Estimates, from a fitted model

# ML-estimated bulk modulus [GPa]; ML-estimated shear modulus [GPa]
titanium aluminum carbide (Ti0.2Al0.8C0.98), 187 122
As4ClH4NO6, 25.0 13.7
Rb4Ni3Sb6C2O24, 85 40.5
LaCo2 intermetallic, 95 26.5
niobium aluminum nitride (Nb2AlN), 198 112
triclinic SmMnS2ClO6 (P-1, triclinic), 51 24.7
rubidium gadolinium chloride (RbGdCl4), 23.8 10.1
potassium cesium bromide (K0.3Cs0.7Br), 15.1 7.8